compound	symmetry	theory	elastic stiffness constant C11 [GPa]
tetragonal Ta4W3Nb	P4/mmm	ML-DFT (r2SCAN)	338
monoclinic Ca5Ga4C2O15	P21/m	ML-DFT (r2SCAN)	186
DyCdGe	P-62m	ML-DFT (r2SCAN)	133
hexagonal HfAuZn4	P6/mmm	ML-DFT (r2SCAN)	217
orthorhombic Zr3Ir2CuAg2Al	Amm2	ML-DFT (r2SCAN)	203
tetragonal Sr2MnPb2OS6	P-421m	ML-DFT (r2SCAN)	79
cubic NbIrCuZn	F-43m	ML-DFT (r2SCAN)	214
tetragonal Hf4C5	I4/m	ML-DFT (r2SCAN)	432